Rough figures, taken from calculations and perturbed at random

approximate HSE06 gives La substituting for Zr next to a single Al atom replacing Hf in Hf0.5Zr0.5O2 in hafnia's polar orthorhombic form, with Hf and Zr in alternate (001) planes (remark: the host may rearrange around Al_Hf–La_Zr(+1); a lower state of Al_Hf–La_Zr(+1) may be missing; Al_Hf–La_Zr can rearrange into a lower defect; the host may rearrange around La_Zr(+1)) a stabilization energy of the pair in Al_Hf(0) + La_Zr(+1) → Al_Hf–La_Zr(+1) of 1.8 eV.